Estimates from a network trained on simulations for real and hypothetical materials:

monoclinic Ca2HfZrO6 in P21/c, monoclinic, absolute temperature 300 K by ML-r2SCAN → lattice thermal conductivity 4.4 W/(m K)
monoclinic Y3Cu3BiMo15O31 in Pc, monoclinic by ML-HSE06, of the electrons alone, at long wavelengths → refractive index 2.62
LaIrSn4 in Pmma by ML-r2SCAN → bulk over shear modulus 2.44
orthorhombic Ba18Fe6Sn2O29 in Pna21, orthorhombic by ML-r2SCAN → highest polar longitudinal frequency 704 cm-1